Estimates, from a fitted model

Columns: ML-estimated formation enthalpy [eV/atom]; ML-estimated Youngs modulus [GPa]; ML-estimated room-temperature thermal conductivity [W/mK]; ML-estimated average atomic volume [Å³ per atom]; ML-estimated melting point [K]
rubidium carbide RbC3: 0.12 26.2 8 21.4 1036
Ca3Ge2O7: -2.79 86 3.1 13.86 1744
Zn0.9Fe0.1O: -1.78 119 10 11.93 1862
Na-Li-Tl compound Na0.85Li0.15Tl: -0.19 23.1 17 26.1 580
Cl3Tl: -0.82 16.0 0.77 28.7 437
LiBa: -0.04 12.8 13 42.9 686
Rb3BBr3Cl3: -1.74 13.3 0.40 32.8 603
In-Rh compound In9Rh2: -0.28 81 18 22.5 754
iron nickel platinum fluoride Fe2NiPtF10: -2.14 75 2.6 12.75 962
Er-Mg compound Er5Mg24: -0.05 56 31 24.5 985
cesium calcium tungsten oxide Cs2Ca2W3O12 (P213): -2.59 51 1.3 18.43 1302
Sc-Ru compound ScRu3: -0.22 209 25 14.97 2077
Rb-Sn compound Rb4Sn23: -0.17 37.2 8 32.3 596
K2Tb4Ge3O13: -2.96 120 2.8 14.75 1913
CuH6MoO7: -1.23 49.7 2.0 9.77 677
LaPd3Br6Cl3: -1.08 22.0 0.9 28.3 648
iron manganese oxide Fe1.92Mn0.08O3: -1.72 208 9 10.14 1724
Rb3Cr3As7: -0.39 44.6 2.3 25.6 1153
Rh7V6: -0.34 262 28 13.61 1840
EuGa5: -0.41 80 11 20.9 913
Gd-Ag compound GdAg3: -0.19 66 30 20.5 1202
Hf5Ge4 (P63/mcm): -0.80 207 7.8 18.38 2295
barium gadolinium copper oxide Ba2GdCu3O7: -2.11 155 4.9 13.46 1594
Cd3SbI9: -0.53 19.8 0.36 38.5 623